Estimates for ideal, clean interfaces

Crystal	Theory	Remark	Interfacial work of separation [J/m²]
VH2 (111)/YB12 (111) interface	ML-predicted r2SCAN+rVV10	-	4.89
Ca (110)/MoP (10-10) interface	ML-predicted r2SCAN+rVV10	-	2.86
NbRh3 (100)/NbPd3 (001) interface	ML-predicted r2SCAN+rVV10	-	6.28
cubic C (100)/HfGeO4 (001) interface	ML-predicted r2SCAN+rVV10	-	2.95
HfTe2 (0001)/RbDyO2 (10-11) interface	ML-predicted r2SCAN+rVV10	this method failed a lab check: work of separation	0.32
TiSe2 (0001)/Os (10-10) interface	ML-predicted r2SCAN+rVV10	-	1.48
Zr2Se (010)/PdTe (0001) interface	ML-predicted r2SCAN+rVV10	-	2.92
Cu6Sn5 (001)/SrMnO3 (110) interface	ML-predicted r2SCAN+rVV10	this method failed a lab check: work of separation	1.57
Fm-3m HfN(100) on Pm-3n V3Si(110)	ML-predicted r2SCAN+rVV10	-	3.5
LaMg (111)/Ta2AlC (0001) interface	ML-predicted r2SCAN+rVV10	-	2.86
Os (0001)/GeSe (100) interface	ML-predicted r2SCAN+rVV10	this method failed a lab check: work of separation	2.03
ScSi (010)/Si3Ge (112) [diamond structure (110)] interface	ML-predicted r2SCAN+rVV10	this method failed a lab check: work of separation	2.13
P6322 Ni3N(0001) on Pm-3m ScPd3(110)	ML-predicted r2SCAN+rVV10	-	3.51
Fe(110) on Ti-ended Ti2AlN(0001) (211 MAX structure)	ML-predicted r2SCAN+rVV10	this method has passed no lab check, and failed one on pairs that react	5.2
Fm-3m TbTe(100) on P42/mnm SnO2(100)	ML-predicted r2SCAN+rVV10	this method failed a lab check: work of separation	1.98
Pmmn Cu3Sn(100) on P63/mmc Tm(0001)	ML-predicted r2SCAN+rVV10	-	2.98
BaMoO3 (100)/WC (10-10) interface	ML-predicted r2SCAN+rVV10	-	3.16
Li2S (111)/LaNbO4 (22-1) interface	ML-predicted r2SCAN+rVV10	-	0.82
YPtSb (100)/YF3 (010) interface	ML-predicted r2SCAN+rVV10	-	0.59
SrSn2As2 (0001)/Ti2GaC (0001) interface	ML-predicted r2SCAN+rVV10	-	2.03
tetragonal ZrO2 (001)/MgTa2O6 (101) interface	ML-predicted r2SCAN+rVV10	-	1.54
Lu2WO6 (100)/c-BN (110) interface	ML-predicted r2SCAN+rVV10	-	0.96
Lu (0001)/RbYS2 (11-20) interface	ML-predicted r2SCAN+rVV10	this method failed a lab check: work of separation	1.27
NbSb2 (001)/ScAl3N4 (010) [wurtzite (11-20)] interface	ML-predicted r2SCAN+rVV10	this method failed a lab check: work of separation	1.62